Formula & Space group & Functional & Result \\
\hline
Y2Ni3Al & P6_3/mmc, no. 194 & ML-r2SCAN & wavelength (dip in reflectance) 605 nm \\
RbAm2NbO6 & C2/m, no. 12 & ML-r2SCAN & cohesive energy 5.89 eV/atom \\
CuScOSe & R-3m, no. 166 & ML-r2SCAN & hole mass (in the ab plane) 0.62 m_e \\
Gd4Sc2Mo9O36 & R-3m & ML-r2SCAN & strongest infrared line 807 cm-1 \\